Output of a DFT surrogate

According to ML-r²SCAN, ScWAl (P4/nmm) has an interband part of Im ε(ω) at a photon energy of 1 eV of 32.3.
According to ML-r²SCAN, Ba2Ag3Ga4Sn (P-4m2, No. 115) has an interband part of Im ε(ω) at a photon energy of 1 eV of 28.1.
At the ML-r²SCAN level, Ni2ZrGe (Fm-3m) shows an interband part of Im ε(ω) at a photon energy of 1 eV of 21.5.
At the ML-r²SCAN level, Sc5TaC6 (C2/m, No. 12) shows an interband part of Im ε(ω) at a photon energy of 1 eV of 17.2.
At the ML-r²SCAN level, Y2Ir2In7Ge (I4mm, No. 107) shows an interband part of Im ε(ω) at a photon energy of 1 eV of 34.9.
According to ML-r²SCAN, Sr2Pt3ZnTe4 (P-4m2, No. 115) has an interband part of Im ε(ω) at a photon energy of 1 eV of 12.1.
At the ML-r²SCAN level, Pd2AgAu3 (Im-3, No. 204) shows an interband part of Im ε(ω) at a photon energy of 1 eV of 21.0.
At the ML-r²SCAN level, Au2InGe (Pm, No. 6) shows an interband part of Im ε(ω) at a photon energy of 1 eV of 57.
At the ML-r²SCAN level, NiB2Al3 (P4/mmm, No. 123) shows an interband part of Im ε(ω) at a photon energy of 1 eV of 19.1.
At the ML-r²SCAN level, Hf2ZrNiN (Cmcm, No. 63) shows an interband part of Im ε(ω) at a photon energy of 1 eV of 29.5.
At the ML-r²SCAN level, Zr10TiAlBi4 (I422, No. 97) shows an interband part of Im ε(ω) at a photon energy of 1 eV of 35.9.
According to ML-r²SCAN, SrCa6Mg (R-3m, No. 166) has an interband part of Im ε(ω) at a photon energy of 1 eV of 18.9.